Formula  Functional  Remark  ΔVT [V]
amorphous SiO2/HfO2 stack with a layer of polonium oxide at a cation areal density of 3.6×10¹⁴ cm⁻²  ML-r2SCAN meta-GGA  a learned potential made the glass; this method failed a lab check; the HfO2 is largely crystalline  -0.844
(Al,B)Ox-inserted amorphous SiO2/HfO2 (inserted cations: 50% Al, 50% B)  ML-r2SCAN meta-GGA  a learned potential made the glass; this method failed a lab check; the HfO2 is largely crystalline  0.027
(Te,Eu)Ox-inserted amorphous SiO2/HfO2 (inserted cations: 75% Te, 25% Eu)  ML-r2SCAN meta-GGA  a learned potential made the glass; this method failed a lab check; the HfO2 is largely crystalline  -0.751
(Mg,Be)Ox-inserted amorphous SiO2/HfO2 (inserted cations: 50% Mg, 50% Be)  ML-r2SCAN meta-GGA  a learned potential made the glass; this method failed a lab check; the HfO2 is largely crystalline  -0.152
(In,Pm)Ox-inserted amorphous SiO2/HfO2 (inserted cations: 75% In, 25% Pm)  ML-r2SCAN meta-GGA  a learned potential made the glass; this method failed a lab check; the HfO2 is largely crystalline  -0.261
amorphous SiO2/HfO2 with an oxide layer of 75% Rb and 25% Nb  ML-r2SCAN meta-GGA  a learned potential made the glass; this method failed a lab check; the HfO2 is largely crystalline  -1.645
(P,Mg)Ox-inserted amorphous SiO2/HfO2 (inserted cations: 50% P, 50% Mg)  ML-r2SCAN meta-GGA  a learned potential made the glass; this method failed a lab check; the HfO2 is largely crystalline  -0.331
(Al,Zr)Ox-inserted amorphous SiO2/HfO2 (inserted cations: 50% Al, 50% Zr)  ML-r2SCAN meta-GGA  a learned potential made the glass; this method failed a lab check; the HfO2 is largely crystalline  0.038
amorphous SiO2/HfO2 with an oxide layer of 75% Pb and 25% Nb  ML-r2SCAN meta-GGA  a learned potential made the glass; this method failed a lab check; the HfO2 is largely crystalline  -0.725
(Ga,Pr)Ox-inserted amorphous SiO2/HfO2 (inserted cations: 50% Ga, 50% Pr)  ML-r2SCAN meta-GGA  a learned potential made the glass; this method failed a lab check; the HfO2 is largely crystalline  -0.331
(Ac,Gd)Ox-inserted amorphous SiO2/HfO2 (inserted cations: 75% Ac, 25% Gd)  ML-r2SCAN meta-GGA  a learned potential made the glass; this method failed a lab check; the HfO2 is largely crystalline  -0.579
amorphous SiO2/HfO2 with an oxide layer of 50% Ba and 50% Po  ML-r2SCAN meta-GGA  a learned potential made the glass; this method failed a lab check; the HfO2 is largely crystalline  -1.226
amorphous SiO2/HfO2 with an oxide layer of U  ML-r2SCAN meta-GGA  a learned potential made the glass; this method failed a lab check; the HfO2 is largely crystalline  -0.257
(Mo,Rb)Ox-inserted amorphous SiO2/HfO2 (inserted cations: 75% Mo, 25% Rb)  ML-r2SCAN meta-GGA  a learned potential made the glass; this method failed a lab check; the HfO2 is largely crystalline  -0.929
(In,Tl)Ox-inserted amorphous SiO2/HfO2 (inserted cations: 50% In, 50% Tl)  ML-r2SCAN meta-GGA  a learned potential made the glass; this method failed a lab check; the HfO2 is largely crystalline  -0.779
amorphous SiO2/HfO2 with an oxide layer of 75% Al and 25% B  ML-r2SCAN meta-GGA  a learned potential made the glass; this method failed a lab check; the HfO2 is largely crystalline  0.136